Properties predicted by machine learning for materials that may not exist (not calculations)

ML-r2SCAN meta-GGA gives the (100) surface of Sr2Mg8Ta6WO21 (Pmmn) an IP of 2.58 eV.
ML-r2SCAN+rVV10 with HSE06 band edges gives an Au vacancy (VAu) in AuNpAt3 (R-3, No. 148) (in the growth limit that most favours this defect) (remark: further charges may be stable) a defect formation energy with E_F halfway between the VBM and CBM of 0.18 eV.